{"formula": "intermetallic Tb5CuBi3", "sg": "P63/mcm, No. 193", "xc": "ML-r2SCAN meta-GGA", "plasma frequency [eV]": 2.44}
{"formula": "lanthanum manganese nitride La21Mn3N16", "sg": "Ibam, No. 72", "xc": "ML-r2SCAN, quasi-harmonic to first order", "mean linear thermal expansion at 300 K by r2SCAN [10⁻⁶/K]": 8.6}
{"formula": "Cl3CoH7PdRb2", "sg": "P42/mnm, No. 136", "xc": "ML-HSE06 hybrid DFT", "electronic permittivity": 3.15}
{"formula": "silver bismuth germanide Ag7BiGe6", "sg": "R3, No. 146", "xc": "ML-HSE06 hybrid DFT", "predicted band gap [eV]": 0.00}
{"formula": "As3C6Eu4Li", "sg": "P6/mmm, No. 191", "case": "neutral Eu monovacancy, Eu-rich conditions", "xc": "ML-r2SCAN meta-GGA", "formation energy [eV]": 3.31}
{"formula": "BaSn4P6Se12O12", "sg": "P-1", "xc": "ML-r2SCAN meta-GGA", "remark": "without LO-TO splitting", "highest zone-center phonon frequency [cm⁻¹]": 1148}
{"formula": "calcium zinc antimonide Ca2ZnSb2", "sg": "Pm, No. 6", "case": "neutral Sb monovacancy, Sb-rich conditions", "xc": "ML-r2SCAN meta-GGA", "formation energy [eV]": 2.64}
{"formula": "ordered K0.5Rb0.5TaN2", "sg": "R-3m, No. 166", "xc": "ML-r2SCAN meta-GGA", "mean electron effective mass [electron masses]": 0.72}